Surrogate-model predictions for materials that may not exist (not calculations).

ML-DFT-r2SCAN run on Rb₄CuV₅O₁₅Cl in No. 75 finished: maximum harvesting FOM (e31,f)²/(ε_0ε_r) = 0.5 GPa